# Machine-learning estimates (not simulated directly)

a-Si<sub>0.94</sub>Al<sub>0.06</sub>O<sub>1.34</sub>N<sub>0.42</sub> by ML-r2SCAN meta-GGA (remark: a learned potential made the glass) → static dielectric constant 5.00
La<sub>3</sub>Bi<sub>5</sub>O<sub>12</sub> (No. 217) by ML-r2SCAN meta-GGA → valence-band hole effective mass 7.4 m0
junction between GaAs<sub>1−x</sub>P<sub>x</sub> (x = 0.1875) and In<sub>0.0625</sub>Al<sub>0.5</sub>Ga<sub>0.4375</sub>As<sub>0.8125</sub>P<sub>0.1875</sub>, (001) orientation, at the in-plane lattice constant of ZnSe by ML-HSE06 + spin-orbit coupling (remark: this method failed a lab check) → band offset CBM(In<sub>0.0625</sub>Al<sub>0.5</sub>Ga<sub>0.4375</sub>As<sub>0.8125</sub>P<sub>0.1875</sub>) − CBM(GaAs<sub>0.8125</sub>P<sub>0.1875</sub>) 0.19 eV
Gd<sub>5</sub>O<sub>4</sub>(SO<sub>3</sub>)<sub>2</sub>Br<sub>3</sub> (No. 10) by ML-r2SCAN meta-GGA → predicted band gap E<sub>g</sub> 3.56 eV
Li9O7Ag8 (F-43m), (311) surface by ML-r2SCAN meta-GGA → γ<sub>surf</sub> 0.75 J/m²
a-As<sub>48</sub>S<sub>35</sub>Se<sub>17</sub> by ML-r2SCAN+D3 (remark: a learned potential made the glass) → form. energy -0.03 eV/atom
InAlAs<sub>2</sub> (001)/Ca<sub>5</sub>Au<sub>3</sub> interface by ML-r2SCAN with HSE06 band edges (remark: this method failed a lab check) → electron Schottky barrier 0.14 eV
junction between β-Al<sub>1.25</sub>In<sub>0.25</sub>Ga<sub>0.5</sub>O<sub>3</sub> and β-(Al<sub>x</sub>Ga<sub>1−x</sub>)<sub>2</sub>O<sub>3</sub> (x = 0.375), (001) orientation, at the in-plane lattice constant of β-Al<sub>0.5</sub>In<sub>0.5</sub>GaO<sub>3</sub> by an ML model of a dielectric-dependent hybrid + spin-orbit coupling (remark: this method failed a lab check) → band offset VBM(β-Al<sub>1.25</sub>In<sub>0.25</sub>Ga<sub>0.5</sub>O<sub>3</sub>) − VBM(β-Al<sub>0.75</sub>Ga<sub>1.25</sub>O<sub>3</sub>) -0.18 eV
CdGa<sub>4</sub>As<sub>4</sub>Te (No. 160) by ML-r2SCAN+rVV10 → CBM effective mass 0.059 m0
tetragonal Sn (101) on a cubic BaSnO<sub>3</sub> (100) substrate, lattice match 2 by ML-r2SCAN+rVV10 (remark: this method failed a lab check) → work of separation 1.18 J/m²
Al3Ag on amorphous Al2O3 by ML-r2SCAN meta-GGA (remark: a learned potential made the glass) → unrelaxed work of separation 1.53 J/m²
SrAl<sub>12</sub> (No. 139) by ML-r2SCAN meta-GGA → shear modulus G 32.6 GPa
Tc<sub>9</sub>Al<sub>8</sub>Ge<sub>10</sub> (No. 107) by ML-r2SCAN meta-GGA → compression modulus 193 GPa
1L-PtS<sub>2</sub> on a WSi<sub>2</sub> (110) electrode by ML-r2SCAN+rVV10 with HSE06 band edges (remark: this method failed a lab check) → electron Schottky barrier 1.09 eV
Pt2SiS2 (Pbcn), at 300 K by ML-r2SCAN+rVV10 → lattice thermal conductivity κ<sub>pure</sub> of isotopically pure material 21.3 W m-1 K-1
Rb<sub>7</sub>NaGe<sub>8</sub> (No. 205) by ML-r2SCAN meta-GGA → mean κ<sub>lat</sub> at 300 K with no phonon–isotope scattering (r2SCAN phonon BTE) 0.308 W m-1 K-1
Na<sub>2</sub>PaS<sub>3</sub> (No. 12), Pa vacancy, in the growth that favours it most by ML-r2SCAN+rVV10 with HSE06 band edges (remark: further charges may be stable) → formation energy with the Fermi level at midgap 1.50 eV
Sc<sub>4</sub>C<sub>2</sub>AsS (No. 187) by ML-r2SCAN meta-GGA → compression modulus 126 GPa
ScHfPt<sub>2</sub> (No. 64) by ML-r2SCAN meta-GGA → Drude plasma frequency 3.60 eV
a-La<sub>0.48</sub>Si<sub>0.42</sub>Y<sub>0.1</sub>O<sub>1.26</sub>N<sub>0.3</sub> by ML-r2SCAN meta-GGA (remark: a learned potential made the glass) → static dielectric constant 17.3
Y<sub>3</sub>Rh<sub>2</sub>Ir(112) slab (No. 123) by an ML model of the study of adsorption in HSE06+D4 (starting from r2SCAN's structures) → ΔE<sub>ads</sub> of H (HSE06-D4) -1.15 eV
GaAlBN<sub>3</sub>(10-3) slab (No. 4) by ML-r2SCAN+D4 → γ<sub>surf</sub> 1.83 J/m²
AlHfGa (No. 194) by ML-r2SCAN meta-GGA → predicted band gap E<sub>g</sub> 0.00 eV
Ba<sub>5</sub>SnS<sub>6</sub> (No. 12), Sb substituting for Sn by ML-r2SCAN+rVV10 with HSE06 band edges (remark: further charges may be stable) → E(0/−) - E<sub>VBM</sub> 2.06 eV